Estimated by a model fitted to DFT

ML-estimated r2SCAN+rVV10 run on cubic YZn(100) grown on cubic iridium(100) finished: work of separation W_sep = 5 J/m²
ML-estimated r2SCAN+rVV10 run on tetragonal Zr3Te(101) grown on hexagonal tantalum disulfide (0001) finished: work of separation W_sep = 2.19 J/m²
ML-estimated r2SCAN+rVV10 run on cubic LaPd3(100) grown on orthorhombic LaAsTe(101) (remark: this method failed a lab check: work of separation) finished: work of separation W_sep = 1.85 J/m²
ML-estimated r2SCAN+rVV10 run on tetragonal PrSF(001) grown on orthorhombic Bi2TeO5(100) finished: work of separation W_sep = 0.57 J/m²
ML-estimated r2SCAN+rVV10 run on P43212 ZnP2(001) on Ia-3 Sc2O3(100) finished: work of separation W_sep = 0.93 J/m²
ML-estimated r2SCAN+rVV10 run on titanium disilicide (010) (Cmcm) grown on B20 PdGa(110) finished: work of separation W_sep = 2.94 J/m²
ML-estimated r2SCAN+rVV10 run on orthorhombic yttrium monosilicide (001) grown on orthorhombic strontium hafnate (010) (remark: this method failed a lab check: work of separation) finished: work of separation W_sep = 1.63 J/m²
ML-estimated r2SCAN+rVV10 run on D03 LaMg3(110) grown on hexagonal tantalum diboride (10-12) finished: work of separation W_sep = 2.88 J/m²
ML-estimated r2SCAN+rVV10 run on cubic scandium monosulfide (100) grown on bcc tungsten(110) finished: work of separation W_sep = 2.24 J/m²
ML-estimated r2SCAN+rVV10 run on rhombohedral PdCoO2(0001) grown on hexagonal Pd2Ge(10-10) finished: work of separation W_sep = 3.96 J/m²
ML-estimated r2SCAN+rVV10 run on ε-TaN-type tantalum nitride (10−11) with a molybdenum(110) overlayer (remark: this method has passed no lab check, and failed one on pairs that react) finished: work of separation W_sep = 4.12 J/m²
ML-estimated r2SCAN+rVV10 run on Ru(0001) on Sr-ended SrMoO3(001) (cubic perovskite structure) (remark: this method has passed no lab check, and failed one on pairs that react) finished: work of separation W_sep = 1.41 J/m²
ML-estimated r2SCAN+rVV10 run on Ta(110) on CaTiO3(100) (orthorhombic perovskite structure) (remark: this method failed a lab check: a work of adhesion's change between two substrates) finished: work of separation W_sep = 2.12 J/m²
ML-estimated r2SCAN+rVV10 run on trigonal discandium carbide (0001) grown on cubic titanium nitride (100) finished: work of separation W_sep = 2.48 J/m²
ML-estimated r2SCAN+rVV10 run on Pm-3m FeNi3(100) on Cmcm SrSn(010) finished: work of separation W_sep = 1.75 J/m²
ML-estimated r2SCAN+rVV10 run on P63/mmc Os(10-11) on Fm-3m TbAs(100) finished: work of separation W_sep = 2.99 J/m²
ML-estimated r2SCAN+rVV10 run on I4/mcm CuAl2(110) on Im-3m Li(110) finished: work of separation W_sep = 1.91 J/m²
ML-estimated r2SCAN+rVV10 run on Pmmn Ag3Sn(001) on Fm-3m LaBi(100) finished: work of separation W_sep = 1.17 J/m²
ML-estimated r2SCAN+rVV10 run on tetragonal strontium disulfide (001) grown on delafossite cuprous chromite (1-102) finished: work of separation W_sep = 1.19 J/m²
ML-estimated r2SCAN+rVV10 run on tetragonal V8N(110) grown on hexagonal scandium diboride (10-11) finished: work of separation W_sep = 4.1 J/m²
ML-estimated r2SCAN+rVV10 run on α-MoGe2(100) grown on MAX-phase Zr2InN(0001) finished: work of separation W_sep = 4.05 J/m²
ML-estimated r2SCAN+rVV10 run on cubic indium antimonide (100) grown on tetragonal CdZnTe2(100) [zincblende (110)] finished: work of separation W_sep = 0.5 J/m²
ML-estimated r2SCAN+rVV10 run on cubic titanium carbide (100) grown on hexagonal titanium(10-10) finished: work of separation W_sep = 3.99 J/m²
ML-estimated r2SCAN+rVV10 run on Fm-3m HoS(100) on R-3m Sr2NBr(10-11) (remark: this method failed a lab check: work of separation) finished: work of separation W_sep = 0.68 J/m²